Formula  Space group  System  Functional  Remark  Result
β-Al₀.₅In₀.₂₅Ga₁.₂₅O₃/β-Al₀.₇₅In₀.₂₅GaO₃ on β-Al₀.₅Ga₁.₅O₃(001)  -  -  an ML model of a dielectric-dependent hybrid+SOC  this method failed a lab check  electron barrier from the first layer into the second layer 0.25 eV
amorphous Al–C–N (54 at.% Al, 21 at.% C and 25 at.% N, 2.855 g/cc)  -  -  ML-r²SCAN+rVV10  a learned potential made the glass  E_form -0.59 eV per atom
titanium vanadium oxide (TiVO₃)  Fm3̄m  (100) slab  ML-r2SCAN meta-GGA  -  IP 3.34 eV
praseodymium gallium fluoride (Pr₂Ga₂F)  P6₃/mmc  (0001) slab  ML-r²SCAN+rVV10  -  workfunction 2.64 eV